Surrogate-model predictions for possibly hypothetical materials (not first-principles results).

formula & functional & remark & elastic modulus (E) [GPa] \\
\hline
a-N0.54Al0.4C0.06 (ρ = 3.097 g/cm³) & ML-r²SCAN+rVV10 & a learned potential made the glass & 364 \\
a-Hf0.59In0.34Zr0.07O1.83 & ML-r²SCAN+rVV10 & a learned potential made the glass & 132 \\
amorphous silicon lanthanum boron oxynitride (La/(Si+La+B) = 0.21, B/(Si+La+B) = 0.1, N/(N+O) = 0.45) & ML-r²SCAN+rVV10 & a learned potential made the glass & 109 \\
amorphous P4Se69Te27 & ML-r²SCAN+rVV10 & a learned potential made the glass & 14.5 \\
amorphous Si65Ca26Zr9 oxynitride with 45% N & ML-r²SCAN+rVV10 & a learned potential made the glass & 119 \\
amorphous Co49Al24Si10Y17 & ML-r2SCAN & a learned potential made the glass; the modulus is about 15% above a fully relaxed glass's & 111 \\
a-Pt0.7B0.22H0.08 (ρ = 2.823 g/cm³) & ML-r²SCAN+rVV10 & a learned potential made the glass & 185 \\
a-Si0.66Y0.34O1.83 & ML-r²SCAN+rVV10 & a learned potential made the glass & 81 \\
a-Sn0.76Zn0.08Ge0.08In0.08O1.88 & ML-r²SCAN+rVV10 & a learned potential made the glass & 121 \\
a-La0.5Si0.33Mg0.17O1.58 & ML-r²SCAN+rVV10 & a learned potential made the glass & 84 \\
amorphous Al60Si40 oxynitride with 52% N & ML-r²SCAN+rVV10 & a learned potential made the glass & 191 \\
a-As0.49Se0.26Ge0.17P0.08 & ML-r²SCAN+rVV10 & a learned potential made the glass & 27.6 \\